Estimated by a model fitted to DFT

| compound | theory | remark | result |
|---|---|---|---|
| Pb(001)/polar orthorhombic hafnia-structured ZrO$_2$(110) interface | ML-predicted r²SCAN+rVV10 | this method failed a lab check: a work of adhesion's change between two substrates | interface separation energy 0.59 J/m² |
| C15 LuIr$_2$(111) covered by hexagonal Ru(10-11) | ML-predicted r²SCAN+rVV10 | - | work of separation per unit area 4.83 J/m² |
| cubic Rb$_3$AuO(100) covered by cubic ScSe(100) | ML-predicted r²SCAN+rVV10 | this method failed a lab check: work of separation | work of separation per unit area 0.52 J/m² |
| AlB2-type ThNi$_2$(0001) covered by tetragonal Zr$_2$Si(211) | ML-predicted r²SCAN+rVV10 | - | work of separation per unit area 4.24 J/m² |
| Pm-3m HoRh(110) on R-3m KBiS2(10-14) | ML-predicted r²SCAN+rVV10 | this method failed a lab check: work of separation | work of separation per unit area 1.76 J/m² |
| R-3m RbNdSe2(10-14) on Cmce KO(110) | ML-predicted r²SCAN+rVV10 | - | work of separation per unit area 0.61 J/m² |
| α-Ti$_3$AlC$_2$(0001) covered by orthorhombic Cu$_3$Sn(100) | ML-predicted r²SCAN+rVV10 | - | work of separation per unit area 3.65 J/m² |
| cubic CaF$_2$(111) covered by hexagonal Sr$_3$GaN$_3$(0001) | ML-predicted r²SCAN+rVV10 | - | work of separation per unit area 0.65 J/m² |
| cubic LaMg(110) covered by tetragonal NbP(103) | ML-predicted r²SCAN+rVV10 | - | work of separation per unit area 2.63 J/m² |
| P-3m1 HfS2(0001) on Cmcm InI(010) | ML-predicted r²SCAN+rVV10 | - | work of separation per unit area 0.29 J/m² |
| orthorhombic LiC(101) covered by hexagonal TaSi$_2$(10-10) | ML-predicted r²SCAN+rVV10 | this method failed a lab check: work of separation | work of separation per unit area 1.43 J/m² |
| fcc Co(100) covered by α-W(111) | ML-predicted r²SCAN+rVV10 | - | work of separation per unit area 5.03 J/m² |